Rough figures, taken from calculations and perturbed at random

At the approximate HSE06 level, a Bi(Si)-Siᵢ pair in diamond cubic silicon (Fd-3m) shows a pair binding energy for neutral pair from neutral constituents (energy released on pairing) of 0.59 eV. According to approximate HSE06, a N(O)-Sc(Hf) pair in o-hafnium oxide (Pca2₁) has a pair binding energy for (N(O)–Sc(Hf))²⁻ formed from N(O)⁻ + Sc(Hf)⁻ (energy released on pairing) of -0.43 eV.